At the ML-DFT (r2SCAN) level, the (101) surface plane of Ba1 H1 O2 Y1 (#74) shows an ionisation energy of 4.28 eV.
At the ML-r²SCAN+D4 level, the (010) surface of BiGeSe2I (C2/m) shows an ionisation energy of 5.35 eV.
According to ML-r²SCAN+rVV10, the (001) surface plane of Ga1 S3 Sc1 (#62) has an ionisation energy of 6.73 eV.
According to ML-DFT (r2SCAN), the (10-11) surface plane of C1 Na7 O17 Rb2 Sc7 (#166) has an ionisation energy of 3.59 eV.
At the ML-DFT (r2SCAN) level, the (312) surface of Ag2ZnI4 (I-4) shows an ionisation energy of 6.20 eV.
At the ML-r²SCAN+rVV10 level, the (11-20) surface plane of dialuminum triselenide (Al2Se3) (#169) shows an ionisation energy of 6.12 eV.
According to ML-DFT (r2SCAN), the (11-20) surface plane of Au1 Be6 Co2 Li1 Se9 (#146) has an ionisation energy of 5.52 eV.
According to ML-r²SCAN+rVV10, the (101) surface of C6O6 (P21/c) has an ionisation energy of 7.49 eV.
At the ML-r²SCAN+rVV10 level, the (011) surface of ZnNiP2S6 (P21/c) shows an ionisation energy of 6.17 eV.
At the ML-DFT (r2SCAN) level, the (100) surface plane of Au8 Sb1 Se6 (#33) shows an ionisation energy of 5.37 eV.
According to ML-r²SCAN+rVV10, the (010) surface plane of B4 Be1 C4 Cu1 (#8) has an ionisation energy of 5.09 eV.
At the ML-DFT (r2SCAN) level, the (101) surface plane of samarium orthovanadate (SmVO4) (#88) (remark: 4f levels left out) shows an ionisation energy of 6.07 eV.